crystal & space group & functional & result \\
\hline
Mg2SnGeP4 & I-4 & ML-r2SCANh & electronic permittivity 7.86 \\
Pr(SeO4)Mn & C2/m & ML-DFT-r2SCAN & electronic permittivity 4.11 \\
Ca7Sn16TcO32 & Cm & ML-r2SCAN+U and HSE06 & electronic permittivity 4.33 \\
TmCu3I3Br3 & P-31m & ML-DFT-HSE06 & electronic permittivity 4.10 \\
Cs5SnP3 & C2/m & ML-DFT-r2SCAN & electronic permittivity by r2SCAN 5.88 \\
Na2Al2Se3 & C2/m & ML-DFT-HSE06 & electronic permittivity 4.90 \\
K2NaLaO4 & P21/m & ML-HSE06, on the structure from r2SCAN+U & electronic permittivity 2.86 \\
SrMnV4SiO14 & P-1 & ML-HSE06, on the structure from r2SCAN+U & electronic permittivity 3.80 \\